Machine-learning estimates, not calculations

Calculations on tetragonal Ba₂Nb₅O₉(001) deposited on tetragonal Ti₅Si₄(001) with ML-predicted r²SCAN+rVV10 yield a work of separation W_sep of 2.07 J m⁻². With ML-predicted r²SCAN+rVV10, we obtain for cubic Mo₃Ga(100) deposited on cubic NbN(100) a work of separation W_sep of 3.06 J m⁻². Calculations on cubic Nb₃Au(100) deposited on orthorhombic Ca₃Ti₂O₇(100) with ML-predicted r²SCAN+rVV10 (remark: this method failed a lab check: work of separation) yield a work of separation W_sep of 1.99 J m⁻². With ML-predicted r²SCAN+rVV10, we obtain for cubic Mo₃Al₂C(110) deposited on orthorhombic CaSnO₃(100) (remark: this method failed a lab check: work of separation) a work of separation W_sep of 2.89 J m⁻². Calculations on cubic BN(111)A deposited on cubic C(111) with ML-predicted r²SCAN+rVV10 yield a work of separation W_sep of 5.65 J m⁻². With ML-predicted r²SCAN+rVV10, we obtain for triclinic CaGe₂O₅(010) deposited on tetragonal Bi₂OS₂(001) a work of separation W_sep of 0.49 J m⁻². Calculations on TaSi₂(11−21) (C40 structure) with a V(110) overlayer with ML-predicted r²SCAN+rVV10 (remark: this method has passed no lab check, and failed one on pairs that react) yield a work of separation W_sep of 4.7 J m⁻². Calculations on monoclinic ScTaO₄(110) deposited on cubic Tm₂O₃(110) with ML-predicted r²SCAN+rVV10 yield a work of separation W_sep of 2.39 J m⁻². Calculations on Pm-3m ScRh3(111) on Ibam SiS2(100) with ML-predicted r²SCAN+rVV10 (remark: this method failed a lab check: work of separation) yield a work of separation W_sep of 2.18 J m⁻². Calculations on MgGa₂O₄(001) (spinel structure) with a Cu(001) overlayer with ML-predicted r²SCAN+rVV10 (remark: this method failed a lab check: a work of adhesion's change between two substrates) yield a work of separation W_sep of 0.95 J m⁻². With ML-predicted r²SCAN+rVV10, we obtain for orthorhombic LaRh(010) deposited on trigonal Sc₂C(0001) a work of separation W_sep of 1.96 J m⁻². Calculations on hexagonal V₂AlC(10-10) deposited on monoclinic TaAs₂(10-1) with ML-predicted r²SCAN+rVV10 yield a work of separation W_sep of 1.38 J m⁻². Calculations on cubic GeTe(110) deposited on tetragonal Bi₂O₂Se(103) with ML-predicted r²SCAN+rVV10 yield a work of separation W_sep of 0.61 J m⁻². With ML-predicted r²SCAN+rVV10, we obtain for P-3m1 TiSe2(0001) on Cmm2 V2MoO8(010) (remark: this method failed a lab check: work of separation) a work of separation W_sep of 0.29 J m⁻². With ML-predicted r²SCAN+rVV10, we obtain for orthorhombic Cu₂GeTe₃(101) deposited on orthorhombic CrSBr(001) (remark: this method failed a lab check: work of separation) a work of separation W_sep of 0.23 J m⁻². With ML-predicted r²SCAN+rVV10, we obtain for P4/mmm FePd(001) on Pm-3m ZrRh3(110) a work of separation W_sep of 5.03 J m⁻². Calculations on cubic ScNi₂(100) deposited on orthorhombic AuSn₄(010) with ML-predicted r²SCAN+rVV10 yield a work of separation W_sep of 2.54 J m⁻². Calculations on Fm-3m Co2FeAl(110) on C2/c BiO2(100) with ML-predicted r²SCAN+rVV10 (remark: this method failed a lab check: work of separation) yield a work of separation W_sep of 0.76 J m⁻². With ML-predicted r²SCAN+rVV10, we obtain for rhombohedral Sb₂TeSe₂(0001) deposited on rhombohedral RbHoSe₂(11-20) a work of separation W_sep of 0.3 J m⁻². Calculations on hexagonal Be(10-11) deposited on cubic Pt(111) with ML-predicted r²SCAN+rVV10 yield a work of separation W_sep of 5.08 J m⁻². Calculations on tetragonal Pt₂Si(112) deposited on cubic RbGeI₃(110) with ML-predicted r²SCAN+rVV10 (remark: this method failed a lab check: work of separation) yield a work of separation W_sep of 0.82 J m⁻². With ML-predicted r²SCAN+rVV10, we obtain for I4/mmm ZrH2(101) on P63/mmc BN(0001) (remark: this method failed a lab check: work of separation) a work of separation W_sep of 0.38 J m⁻². With ML-predicted r²SCAN+rVV10, we obtain for tetragonal CoSn₂(100) deposited on tetragonal RuO₂(110) a work of separation W_sep of 1.65 J m⁻². With ML-predicted r²SCAN+rVV10, we obtain for cubic PbTe(110) deposited on cubic FeSi(100) a work of separation W_sep of 1.52 J m⁻². With ML-predicted r²SCAN+rVV10, we obtain for cubic Fe₃Al(100) deposited on cubic NaF(100) (remark: this method failed a lab check: work of separation) a work of separation W_sep of 0.62 J m⁻². With ML-predicted r²SCAN+rVV10, we obtain for cubic Pd₁₃Te₃(111) deposited on tetragonal In(101) a work of separation W_sep of 2.95 J m⁻². Calculations on trigonal Mg₃Sb₂(10-11) deposited on trigonal CaMg₂Bi₂(0001) with ML-predicted r²SCAN+rVV10 yield a work of separation W_sep of 0.93 J m⁻². Calculations on Pm-3m HoMg(100) on Fm-3m PrN(100) with ML-predicted r²SCAN+rVV10 (remark: this method failed a lab check: work of separation) yield a work of separation W_sep of 2.51 J m⁻². With ML-predicted r²SCAN+rVV10, we obtain for cubic TbZn(110) deposited on rhombohedral Al₂O₃(01-12) (remark: this method failed a lab check: work of separation) a work of separation W_sep of 1.65 J m⁻². With ML-predicted r²SCAN+rVV10, we obtain for hexagonal ZrNi₃(10-10) deposited on orthorhombic TiGe₂(010) a work of separation W_sep of 3.44 J m⁻². With ML-predicted r²SCAN+rVV10, we obtain for BN(0001) (layered boron nitride structure) with a W(110) overlayer (remark: this method failed its lab check) a work of separation W_sep of 0.94 J m⁻². Calculations on Ti(0001) on SrF2(110) (fluorite structure) with ML-predicted r²SCAN+rVV10 (remark: this method failed a lab check: a work of adhesion's change between two substrates) yield a work of separation W_sep of 0.87 J m⁻².